Estimated by a model fitted to DFT

Compound	Space group	Case	Theory	Result
InGaZnO4	P2/m	F on O's site next to Mn on Ga's site, an ordered alloy	surrogate hybrid DFT (HSE06)	binding energy of the complex for F(O)[+1] + Mn(Ga)[0] → (F(O)–Mn(Ga))[+1] (energy released on pairing) 0.12 eV
bixbyite In2O3	No. 206	Li interstitial defect paired with a Mg atom occupying an In lattice site	ML-hybrid DFT (HSE06)	binding energy of the complex for neutral defects (energy released on pairing) 2.49 eV
beta-Si3N4	-	Li atom occupying a Si lattice site paired with a C atom occupying a Si lattice site	ML-estimated hybrid DFT (HSE06)	binding energy of the complex for C(Si)[0] + Li(Si)[-2] → (C(Si)–Li(Si))[-2] (energy released on pairing) 1.05 eV
C	No. 227	vanadium interstitial defect paired with a N substitutional	ML-hybrid DFT (HSE06)	binding energy of the complex for N(C)[0] + vanadium(i)[0] → (N(C)–vanadium(i))[0] (energy released on pairing) 3.8 eV
zinc-blende InP	-	Cl atom occupying a P lattice site paired with an As atom occupying an In lattice site	estimated hybrid DFT (HSE06)	binding energy of the complex for neutral defects (energy released on pairing) 1.26 eV
zinc-blende Si0.5Ge0.5	No. 216	K interstitial defect paired with a P atom occupying a Si lattice site, atomically ordered alloy	ML-predicted hybrid DFT (HSE06)	binding energy of the complex for neutral defects (energy released on pairing) 0.17 eV
hexagonal La2O3	No. 164	Na interstitial defect paired with a Mn atom occupying a La lattice site	ML-estimated hybrid DFT (HSE06)	binding energy of the complex for neutral defects (energy released on pairing) 3.23 eV
quartz (SiO2)	No. 154	Te atom occupying an O lattice site paired with a Mg atom occupying a Si lattice site	ML-hybrid DFT (HSE06)	binding energy of the complex for neutral defects (energy released on pairing) 5.01 eV
α-Al2O3	-	Te atom occupying an O lattice site paired with a Hf atom occupying an Al lattice site	ML-hybrid DFT (HSE06)	binding energy of the complex for neutral defects (energy released on pairing) 0.63 eV
diamond cubic Si	No. 227	Fe interstitial defect paired with a Bi substitutional	surrogate hybrid DFT (HSE06)	binding energy of the complex for Bi(Si)[+1] + Fe(i)[0] → (Bi(Si)–Fe(i))[+1] (energy released on pairing) 0.03 eV
wurtzite GaN	P63mc	O on N's site next to P on Ga's site	ML-predicted hybrid DFT (HSE06)	binding energy of the complex for O(N)[+1] + P(Ga)[+2] → (O(N)–P(Ga))[+3] (energy released on pairing) -1.45 eV
ordered Hf0.5Zr0.5O2	No. 7	La atom occupying a Hf lattice site paired with a K atom occupying a Hf lattice site, atomically ordered alloy	ML-estimated hybrid DFT (HSE06)	binding energy of the complex for K(Hf)[-1] + La(Hf)[-1] → (K(Hf)–La(Hf))[-2] (energy released on pairing) 0.05 eV